Approximate values: calculated results with some random noise added.

Based on approximate HSE06 + spin-orbit coupling, the hole barrier from the first layer into the second for an In0.5Ga0.5As0.25P0.75/In0.25Al0.75As0.375P0.625 heterostructure on GaAs(001) is estimated at 0.3 eV.
For a ZnS0.5Te0.5/AlAs0.0625P0.75Sb0.1875 heterostructure on Ge(110), the hole barrier from the first layer into the second expected from approximate HSE06 + spin-orbit coupling is about -0.20 eV.
Turning to an In0.375Ga0.625Sb/In0.25Al0.75Sb heterostructure on In0.25Al0.75Sb(110), the approximate HSE06 + spin-orbit coupling hole barrier from the first layer into the second amounts to 0.50 eV.
Applied to a β-Ga2O3/β-Al1.5In0.5O3 heterostructure on β-Al0.5In0.25Ga1.25O3(010) (remark: this method failed a lab check: barrier for holes), approximate dielectric-dependent hybrid + spin-orbit coupling gives the hole barrier from the first layer into the second as about 0.29 eV.
The table lists the approximate HSE06 + spin-orbit coupling hole barrier from the first layer into the second for a CdTe/Hg0.5625Cd0.4375Te heterostructure on CdTe(110) as about -0.35 eV.
Here the hole barrier from the first layer into the second for a β-In0.25Ga1.75O3/β-AlIn0.25Ga0.75O3 heterostructure on β-Ga2O3(001) (remark: this method failed a lab check: barrier for holes) is given by approximate dielectric-dependent hybrid + spin-orbit coupling as 0.0 eV.
This section concerns an AlP0.125Sb0.875/GaSb heterostructure on InAs(001), whose hole barrier from the first layer into the second in approximate HSE06 + spin-orbit coupling is about -0.7 eV.
In the approximate HSE06 + spin-orbit coupling description of a Si0.09375Ge0.90625/Si0.6875Ge0.21875Sn0.09375 heterostructure on Ge(001), the hole barrier from the first layer into the second is 0.36 eV.
System: a KNbO3/Ba0.5Pb0.5Ti0.75Ge0.25O3 heterostructure on Ba0.5Pb0.5Ti0.75Ge0.25O3(001); functional: approximate dielectric-dependent hybrid + spin-orbit coupling; hole barrier from the first layer into the second: about -1.02 eV.
When a β-AlGaO3/β-Al0.5Ga1.5O3 heterostructure on β-Al0.5Ga1.5O3(010) (remark: this method failed a lab check: barrier for holes) is treated with approximate dielectric-dependent hybrid + spin-orbit coupling, the hole barrier from the first layer into the second is about -0.1 eV.
Using approximate HSE06 + spin-orbit coupling, we find that the hole barrier from the first layer into the second for an AlAs0.5625Sb0.4375/In0.75Ga0.25As heterostructure on InP(001) is -0.3 eV.
The short answer is that the approximate dielectric-dependent hybrid + spin-orbit coupling hole barrier from the first layer into the second for Sr0.5Pb0.5SnO3/SrSn0.5Ti0.5O3 on Sr0.5Pb0.5SnO3(001) is 0.82 eV.
When SrZr0.25Sn0.75O3/BaTiO3 on BaTiO3(001) is treated with approximate dielectric-dependent hybrid + spin-orbit coupling, the hole barrier from the first layer into the second is about -1.1 eV.
Modelling Ba0.5Sr0.5HfO3/LaGa0.25Sc0.75O3 on Ba0.5Sr0.5HfO3(001) with approximate dielectric-dependent hybrid + spin-orbit coupling, one finds that the hole barrier from the first layer into the second is about -0.47 eV.
For a system consisting of In0.25Al0.1875Ga0.5625As/In0.875Al0.125P on In0.875Al0.125P(001), the approximate HSE06 + spin-orbit coupling hole barrier from the first layer into the second is about 0.46 eV.
For a Zn0.125Mg0.875S0.625Te0.375/Zn0.8125Cd0.1875Se0.1875Te0.8125 heterostructure on GaSb(001), we find the approximate HSE06 + spin-orbit coupling hole barrier from the first layer into the second to be -0.83 eV.
We report the approximate HSE06 + spin-orbit coupling hole barrier from the first layer into the second for a Si0.375Ge0.625/Ge heterostructure on Si0.5Ge0.5(001) as -0.3 eV.
